| compound | symmetry | case | functional | remark | result |
|---|---|---|---|---|---|
| FeMnSrSi2 | Immm, orthorhombic | - | ML-r²SCAN | - | maximum atomic magnetic moment μ_max 3.32 Bohr magnetons |
| Zn3BN3 | P6_3/mmc, hexagonal | - | ML-r²SCAN | - | width of the widest forbidden frequency range between phonon bands 584 cm-1 |
| SnAs4O7 | Pmn2_1, orthorhombic | point defect P_Sn, in the growth that favours it most | ML-r2SCAN with HSE06 band edges | further charges may be stable | E_form at the VBM (q = -1) 5.41 eV |
| LaCa5Te6 | C2/m, monoclinic | - | ML-r2SCAN+rVV10 | - | volume-normalized absorption cross section of a small nanosphere in water (400–700 nm) 1.77 μm²/μm³ |